A fitted model's guesses for materials that may not exist:

ML-r²SCAN and r²SCAN+rVV10 predicts that orthorhombic Zn2PI (space group Imma) has a static dielectric constant of 13.8. ML-r2SCAN meta-GGA predicts that trigonal AgZnGaF6 (space group P-31c) has a static dielectric constant of 6.37. ML-r2SCAN meta-GGA predicts that monoclinic CaCuOF (space group Cm) has a static dielectric constant of 8.0. ML-PBE0 gives Ca5Sc6O14 (space group Cmc21) a static dielectric constant of 21.6. ML-r2SCAN meta-GGA gives Li2CN2 (space group R-3) a static dielectric constant of 5.13. ML-r²SCAN0 gives monoclinic Ca7Y4Hf3O19 (space group Pc) a static dielectric constant of 18.5. ML-r2SCAN meta-GGA gives orthorhombic lutetium(III) sulfide (Lu2S3) (space group Pnma) a static dielectric constant of 18.7. ML-r²SCAN+rVV10 gives monoclinic V2BiSbTe6 (space group C2/m) a static dielectric constant of 37.7. ML-r2SCAN meta-GGA predicts that trigonal BaSr2MgHf2O8 (space group P-3m1) has a static dielectric constant of 32.3. ML-r²SCAN+U and HSE06 gives Al3FeCo2F18 (space group R-3) a static dielectric constant of 6.15. ML-r2SCAN meta-GGA gives Al2SeO6 (space group P42/mnm) a static dielectric constant of 10.3. ML-r²SCAN and HSE06 gives trigonal yttrium oxide sulfide (Y2O2S) (space group P-3m1) a static dielectric constant of 12.6.